- Cs2NaGdF6 (Fm-3m): ML-DFT (r2SCAN) density of states effective mass of holes 20.9 m_0
- Rb2KRuF6 (C2/m, monoclinic): ML-DFT (r2SCAN) density of states effective mass of holes 22.4 m_0
- Rb2IrF6 (Fm-3m, cubic): ML-r2SCAN+U density of states effective mass of holes 20.7 m_0
- Ho4Se4(BSe3)Cl (P21/c, monoclinic): ML-DFT (r2SCAN) density of states effective mass of holes 2.03 m_0